Calculated results with some random noise added

Rh (Fm-3m), Ag_Rh with a neighbouring V_Rh, fcc
functional: approximate r2SCAN
migration barrier (in all three dimensions): 2.06 eV

β-Ga2O3, Be substituting for Ga with Fe at a site normally held by Ga as its nearest neighbour
functional: approximate HSE06
ε(+1/0) above the valence band maximum: 0.88 eV

monoclinic HfO2 (P21/c), nearest-neighbour pair of an empty O lattice site and the N-on-O substitution
functional: approximate HSE06
complex binding energy, N_O(+2) + v_O(+2) → N_O–v_O(+4): -0.22 eV

zinc-blende GaAs, nearest-neighbour pair of the Be-on-Ga substitution and the B-on-Ga substitution
functional: approximate HSE06
binding energy of the neutral pair: 0.15 eV

α-Al2O3, H_i interstitial next to an O interstitial
functional: approximate HSE06
remark: the host may rearrange around H_i–O_i(+3)
E_C − ε(+3/+2): 7.69 eV

rutile GeO2, aluminum in place of one germanium atom next to substitutional silicon on the germanium sublattice
functional: approximate HSE06
binding energy (attraction positive) for Al_Ge(-1) + Si_Ge(0) → Al_Ge–Si_Ge(-1): -0.07 eV

wurtzite AlN (P63mc), Ca on the Al site paired with Li substituting for Al
functional: approximate HSE06
binding energy of the neutral pair: 1.68 eV

4H-SiC, Ti-on-Si substitution in the first coordination shell of S at a site normally held by C
functional: approximate HSE06
binding energy (positive if they attract) (between neutral defects): 1.88 eV

monoclinic ZrO2 (P21/c), vacant O site beside an O vacancy
functional: approximate HSE06
transition level above valence band (+3/+2): 3.83 eV

diamond cubic Si (Fd-3m), Sb_Si-Ni_i pair
functional: approximate HSE06
neutral-state association energy: -0.47 eV

orthorhombic Si2N2O, nearest-neighbor pair of a H atom at an interstitial site and a vacant O site
functional: approximate HSE06
remark: the atom fills the vacancy
transition level above valence band (+1/-1): 3.77 eV

bixbyite Y2O3, diffusing W interstitials in charge state +6
functional: approximate r2SCAN
remark: In r2SCAN a form with the displaced host atom further from the guest, or the host further rearranged, lies up to 0.9 eV below the lowest compact form
migration enthalpy (in all three dimensions): 2.21 eV

β-Si3N4, P in place of one Si atom beside a C_N substitution
functional: approximate HSE06
complex binding energy for total charge -2: -0.24 eV

quartz (SiO2) (P3221), Sn_Si-V_O complex
functional: approximate HSE06
remark: Sn_Si–v_O(+2) may not be converged
ε(+2/0) above the valence band maximum: 2 eV

rutile SnO2, H_i defect next to an interstitial H atom
functional: approximate HSE06
equilibrium binding energy at the conduction band's bottom: -0.42 eV

HfZrO4, interstitial Mg carrying total charge +2, ordered ferroelectric
functional: approximate HSE06
long-range migration barrier (along [1 0 0]): 2.66 eV

wurtzite GaN, Sc_Ga substitution beside boron at a gallium site
functional: approximate HSE06
+1/0 charge-state transition energy above the VBM: 0.43 eV

HfSiO4, Cu interstitial in charge state +2, zircon-type, unpaired electrons: 1
functional: approximate r2SCAN
migration enthalpy (along [0 0 1]): 0.58 eV

CaF2, interstitial La atoms in the +3 charge state, fluorite-type
functional: approximate HSE06
migration barrier (in all three dimensions): 3.66 eV

bixbyite In2O3, Mg occupying one In site and the Zr_In substitutional defect on neighbouring sites
functional: approximate HSE06
pair binding energy (Mg_In(-1) + Zr_In(+1) → Mg_In–Zr_In(0)): 0.48 eV